Approximate values from a learned model for materials that may not exist (not calculations)

We ran ML-r2SCAN+rVV10 on LaCu2(10-11) (P6/mmm)/Bi2Se3(0001) (R-3m) (remark: this method failed a lab check) and found that its work of separation is 1.7 J/m².